* junction between Y0.5La0.5InO3 and PbSnO3, pseudomorphic on LaAl0.25Sc0.75O3(001): an ML model of a dielectric-dependent hybrid + spin-orbit coupling (remark: this method failed a lab check) electron barrier from the first layer into the second -1.32 eV
* junction between β-Ga1.75In0.25O3 and β-Al0.75In0.5Ga0.75O3, pseudomorphic on β-AlGaO3(001): an ML model of a dielectric-dependent hybrid + spin-orbit coupling (remark: this method failed a lab check) electron barrier from the first layer into the second 0.17 eV
* junction between β-Al1.25In0.25Ga0.5O3 and β-Ga0.5Al1.5O3, pseudomorphic on β-In0.25Al1.75O3(010): an ML model of a dielectric-dependent hybrid + spin-orbit coupling (remark: this method failed a lab check) electron barrier from the first layer into the second 0.83 eV
* junction between KNbO3 and SrHfO3, pseudomorphic on PrScO3(001): an ML model of a dielectric-dependent hybrid + spin-orbit coupling (remark: this method failed a lab check) electron barrier from the first layer into the second 3.02 eV